NbB–InP(110) interface; ML-r2SCAN meta-GGA; interfacial energy γ 1.29 J/m^2
ZnPtCa$_3$ (100) surface in P2$_1$/c; ML-r2SCAN meta-GGA; surface energy σ 0.60 J/m^2